CaPtO3 [P63mc] by ML-r²SCAN → size of hydrostatic d 10.19 pC/N
Ta₈YS₁₆ [P3̄m1, No. 164] by ML-r2SCAN+rVV10 → interband ε2 (1.25 eV) 3.16
ScCsSeS [R3m, No. 160] by ML-r2SCAN+rVV10 → highest longitudinal phonon frequency at gamma 320 cm-1
C₂₄H₃₄Cl₄N₂O₄Ti [P1̄, No. 2] by ML-r2SCAN+rVV10 → hole density of states mass 9.4 m_e